Estimates, from a fitted model

# ML-estimated work function [eV]
AlGaI6: 5.09
GaSnTe: 4.64
Bi1.75Y0.25Te1.5Se1.5: 5.28
Gd2Re2O7: 3.99
ZrTi2S6: 5.74
AgGeVS: 4.68
SrPt6 [Pm-3m]: 4.58
Sr0.5La0.5B6: 2.63